Machine-learning estimates, not calculations

Calculations on Ce(111) on Ti-ended Ti2SnC(0001) (211 MAX structure) with ML-predicted r2SCAN+rVV10 (remark: this method has passed no lab check, and failed one on pairs that react) yield a work of separation of 2.95 J/m².

With ML-predicted r2SCAN+rVV10, we obtain for monoclinic tantalum diantimonide (10-1) on a tetragonal molybdenum dioxide (100) substrate a work of separation of 0.47 J/m².

Calculations on cubic gallium antimonide (100) on a tetragonal magnesium silicon arsenide (101) substrate with ML-predicted r2SCAN+rVV10 yield a work of separation of 1.1 J/m².

With ML-predicted r2SCAN+rVV10, we obtain for tetragonal Hf₂Ge(101) on a hexagonal technetium(0001) substrate a work of separation of 3.98 J/m².

Calculations on tetragonal Mo₃B₂(100) on a β-Mo₂N(001) substrate with ML-predicted r2SCAN+rVV10 yield a work of separation of 5.07 J/m².

With ML-predicted r2SCAN+rVV10, we obtain for P6222 NbGe2(10-10) on I-42d CuAlSe2(110) (remark: this method failed a lab check: work of separation) a work of separation of 1.41 J/m².

Calculations on Im-3m Ta(110) on R-3 ZnGeO3(0001) with ML-predicted r2SCAN+rVV10 (remark: this method failed a lab check: work of separation) yield a work of separation of 1.64 J/m².

Calculations on C2/m Pt3Si(110) on P4/mmm MnAl(001) with ML-predicted r2SCAN+rVV10 yield a work of separation of 4.15 J/m².

With ML-predicted r2SCAN+rVV10, we obtain for monoclinic CuAl(10-1) on a delafossite PtCoO₂(0001) substrate a work of separation of 5.73 J/m².

With ML-predicted r2SCAN+rVV10, we obtain for cubic niobium monoxide (110) on a cubic magnesium stannide (111) substrate (remark: this method failed a lab check: work of separation) a work of separation of 1.36 J/m².

With ML-predicted r2SCAN+rVV10, we obtain for D022 NbGa₃(101) on a rhombohedral nickel carbide (01-12) substrate a work of separation of 4.07 J/m².

With ML-predicted r2SCAN+rVV10, we obtain for CsCl-type HoHg(111) on a cubic TiIr₃(100) substrate a work of separation of 3.98 J/m².

With ML-predicted r2SCAN+rVV10, we obtain for fcc gold(111) on a cubic LuPd(110) substrate a work of separation of 2.89 J/m².

Calculations on orthorhombic SRO(010) on a cubic lanthanum(100) substrate with ML-predicted r2SCAN+rVV10 yield a work of separation of 5.26 J/m².

With ML-predicted r2SCAN+rVV10, we obtain for α-V₃S(110) on a hexagonal ruthenium(10-10) substrate a work of separation of 4.87 J/m².

With ML-predicted r2SCAN+rVV10, we obtain for orthorhombic CaTi₂O₄(001) on an orthorhombic InSbS₃(001) substrate (remark: this method failed a lab check: work of separation) a work of separation of 1.23 J/m².